Surrogate-model predictions

Within ML-predicted r²SCAN+rVV10, Pm-3m ErMg(100) on P63/mmc Ta2AlC(0001) is found to have a work of separation per unit area of 3.44 J m-2.
P63/mmc Re(10-10) on P63mc ZnO(11-20) was studied in ML-predicted r²SCAN+rVV10 (remark: this method failed a lab check: work of separation), where its work of separation per unit area equals 2.3 J m-2.
Au(001)/CdF2(111) (fluorite structure) was studied in ML-predicted r²SCAN+rVV10 (remark: this method failed a lab check: a work of adhesion's change between two substrates), where its interface separation energy equals 0.63 J m-2.
Within ML-predicted r²SCAN+rVV10, cubic GaP(111)B covered by cubic La(111) (remark: this method failed a lab check: work of separation) is found to have a work of separation per unit area of 2.73 J m-2.
tetragonal Ti5Si4(100) covered by tetragonal Sn(100) was studied in ML-predicted r²SCAN+rVV10, where its work of separation per unit area equals 2.31 J m-2.
tetragonal NbTe4(110) covered by orthorhombic Cr3C2(001) was studied in ML-predicted r²SCAN+rVV10, where its work of separation per unit area equals 2.25 J m-2.
body-centered cubic Na(110) covered by cubic TaN(100) was studied in ML-predicted r²SCAN+rVV10, where its work of separation per unit area equals 0.65 J m-2.
Within ML-predicted r²SCAN+rVV10, Fd-3m TiW(100) [bcc (100)] on Fm-3m KI(100) (remark: this method failed a lab check: work of separation) is found to have a work of separation per unit area of 0.47 J m-2.
Within ML-predicted r²SCAN+rVV10, γ-Ca2GeO4(010) covered by anti-ThCr2Si2-type Gd2BiO2(001) (remark: this method failed a lab check: work of separation) is found to have a work of separation per unit area of 1.91 J m-2.
Within ML-predicted r²SCAN+rVV10, hexagonal TaSi2(0001) covered by CuAu-type NbIr(101) is found to have a work of separation per unit area of 4.88 J m-2.
hexagonal BN(0001) covered by orthorhombic PdSi(011) was studied in ML-predicted r²SCAN+rVV10 (remark: this method failed a lab check: work of separation), where its work of separation per unit area equals 0.35 J m-2.
Within ML-predicted r²SCAN+rVV10, Pm-3m PrHg(110) on Pm-3m LaAlO3(110) (remark: this method failed a lab check: work of separation) is found to have a work of separation per unit area of 1.75 J m-2.
P-6m2 LiPd(10-10) on Pnnm PtGe2(010) was studied in ML-predicted r²SCAN+rVV10, where its work of separation per unit area equals 2.74 J m-2.
cubic ZnSe2(100) covered by hexagonal NbN(10-10) was studied in ML-predicted r²SCAN+rVV10 (remark: this method failed a lab check: work of separation), where its work of separation per unit area equals 0.37 J m-2.
cubic ScS(100) covered by tetragonal Ta2Ni(211) was studied in ML-predicted r²SCAN+rVV10, where its work of separation per unit area equals 2.4 J m-2.
Within ML-predicted r²SCAN+rVV10, Pm-3m TiTc(100) on P63/mmc Ti2AlC(0001) is found to have a work of separation per unit area of 4.92 J m-2.
Within ML-predicted r²SCAN+rVV10, P42/mcm AgTaF6(001) on Fm-3m PbSe(100) is found to have a work of separation per unit area of 0.62 J m-2.
I4/mmm Pt2Si(101) on Pm-3m SrMg(111) was studied in ML-predicted r²SCAN+rVV10, where its work of separation per unit area equals 2.63 J m-2.
Within ML-predicted r²SCAN+rVV10, cubic Ge(111) covered by NaCl-type TbN(100) is found to have a work of separation per unit area of 1.32 J m-2.
antifluorite K2Te(111) covered by trigonal HfS2(0001) was studied in ML-predicted r²SCAN+rVV10, where its work of separation per unit area equals 0.24 J m-2.
Within ML-predicted r²SCAN+rVV10, hexagonal NiSb(10-10) covered by cubic YIr2(100) is found to have a work of separation per unit area of 2.92 J m-2.
fcc Cu(100) covered by B2 ThTe(110) was studied in ML-predicted r²SCAN+rVV10, where its work of separation per unit area equals 2.21 J m-2.
P21/c BaO2H2(001) on P63/m PrBr3(10-10) was studied in ML-predicted r²SCAN+rVV10, where its work of separation per unit area equals 0.41 J m-2.
Within ML-predicted r²SCAN+rVV10, face-centered cubic Pt(100) covered by B1 ThSe(100) is found to have a work of separation per unit area of 3.97 J m-2.